Neural-network predictions for real and hypothetical materials (not simulated directly):

When a (100) slab of Be2F8LaLi (P21) is calculated with ML-DFT (r2SCAN), the ionization energy is 9.60 eV.
When F_O in C10H6N2O4 (P-1) is calculated with ML-DD-RSH-CAM (remark: further charges may be stable), the transition level above valence band (+1/0) is 0.95 eV.
We ran ML-RPBE on a (10-1) slab of GaIrMg5 (C2/m) and found that its adsorption energy of H by RPBE is -0.24 eV.
We ran ML-DFT (r2SCAN) on non-crystalline Co0.52Cr0.26B0.22 (remark: a learned potential made the glass) and found that its formation energy is 0.10 eV/atom.
When BeAl on an amorphous HfO2 substrate is calculated with ML-DFT (r2SCAN) (remark: a learned potential made the glass), the unrelaxed work of separation is 2.59 J/m².
When a β-(Al0.25Ga0.75)2O3/β-Al0.75In0.5Ga0.75O3 heterostructure on β-Al0.25In0.25Ga1.5O3(001) is calculated with an ML model of a dielectric-dependent hybrid with spin–orbit coupling (remark: this method failed a lab check), the hole barrier from the first layer into the second is -0.03 eV.
When a (11-20) slab of AgCo2InLa4Se2Te (P3m1) is calculated with ML-RPBE, the adsorption energy of O by RPBE is -1.71 eV.
When the (001) surface of ZrWN2 (P4/mmm) is calculated with ML-DFT (r2SCAN), the adsorption energy of H by r2SCAN is -0.62 eV.
When Ca2Cu5Si3 (P4mm) is calculated with ML-DFT (r2SCAN), the shear modulus is 46.3 GPa.
When O9Si5Te (P21) is calculated with ML-hybrid DFT (HSE06), the estimated band gap is 4.27 eV.
When a (100) slab of AgBaCu4 (Cmmm) is calculated with ML-RPBE, the adsorption energy of H by RPBE is -0.37 eV.
When HSeSn (P21/c) is calculated with ML-r²SCAN+rVV10, the hole mass is 0.42 m_e.